| Crystal | Theory | Remark | Electron barrier [eV] |
|---|---|---|---|
| diamond(111) contacted by Pd₅B₂ | ML-r2SCAN with HSE06 band edges | this method failed a lab check | 4.26 |
| Ge(111) contacted by MgIn | ML-r2SCAN with HSE06 band edges | this method failed a lab check | 0.59 |
| Ru2B3 on ZnSe(001) | ML-r2SCAN with HSE06 band edges | this method failed a lab check | 1.08 |
| AlN(0001̄) contacted by Sr₅Si₃ | ML-r2SCAN with HSE06 band edges | this method failed a lab check | 3.19 |
| Ge(001) contacted by TiCr₂ | ML-r2SCAN with HSE06 band edges | this method failed a lab check | 0.50 |
| VNi2 on Si(111), with segregated B | ML-r2SCAN with HSE06 band edges | this method failed a lab check | 0.61 |
| Ti2Cu3 on ZnTe(001) | ML-r2SCAN with HSE06 band edges | this method failed a lab check | 1.11 |
| AlN(0001̄) contacted by Ti₃Sb | ML-r2SCAN with HSE06 band edges | this method failed a lab check | 1.23 |